Predictions of a model fitted to DFT for real and hypothetical materials.

With ML-HSE06 hybrid DFT, we obtain for Ba₆PN₂ (No. 12) a predicted band gap of 0.0 eV. Calculations on Ba₅Tm₈Zn₄Te₂₁ (No. 87) with ML-HSE06 hybrid DFT (remark: 4f levels left out) yield a predicted band gap of 1.3 eV. With ML-HSE06 hybrid DFT, we obtain for Ba₄FeY₃As₄O₄ (No. 111) a predicted band gap of 0.7 eV. Calculations on lead(II) tellurite (No. 76) with ML-HSE06 hybrid DFT yield a predicted band gap of 3.9 eV. With ML-HSE06 hybrid DFT, we obtain for Sr₃Lu₂Sb₃ (No. 193) a predicted band gap of 0.0 eV. With ML-HSE06 hybrid DFT, we obtain for Cs₂PuBr₄ (No. 139) a predicted band gap of 0.1 eV. With ML-HSE06+D3, we obtain for CBrH₃ (No. 36) a predicted band gap of 5.9 eV. With ML-HSE06 hybrid DFT, we obtain for Sc₂₃Sb₆Te₅Se₁₂ (No. 12) a predicted band gap of 0.0 eV. Calculations on Zr2CuIrGa2 (P3m1) with ML-HSE06 hybrid DFT yield a predicted band gap of 0.0 eV. Calculations on Y16Bi15CoO48 (P1) with ML-HSE06 hybrid DFT yield a predicted band gap of 2.8 eV. Calculations on Cu2B2PtC12N12 (P-1) with ML-HSE06 hybrid DFT yield a predicted band gap of 4.0 eV. With ML-HSE06 hybrid DFT, we obtain for Mg3Ti2VTe2O15 (Cmm2) a predicted band gap of 2.6 eV. With ML-HSE06 hybrid DFT, we obtain for Rb2KSbF6 (Fm-3m) a predicted band gap of 5.3 eV. Calculations on CaCo₃As₂ (No. 12) with ML-HSE06 hybrid DFT yield a predicted band gap of 0.0 eV. With ML-HSE06 hybrid DFT, we obtain for YAgSnTe₃ (No. 15) a predicted band gap of 1.2 eV. With ML-HSE06 hybrid DFT, we obtain for Y7Mn8O24 (Pnma) a predicted band gap of 0.3 eV.